Values estimated by a neural network (not calculations).

## LaRu₂ (111) (Fd3̄m) with a CuTe (001) (Pmmn) overlayer
ML-r²SCAN+rVV10 results
contact potential: 1.92 eV

## BaYTeWO6F3 (space group P21/c)
ML-r²SCAN shifted to the HSE06 gap results
refractive index at 589 nm (along c): 1.94

## W₂Rh₄Ir₃ (space group C2/m)
ML-r2SCAN meta-GGA results
formation energy with spin-orbit coupling: -0.23 eV/atom

## Ca₂SF₂ (space group P3̄m1)
ML-r²SCAN+SOC results
valence spin splitting coefficient α: 0.0000 eV Å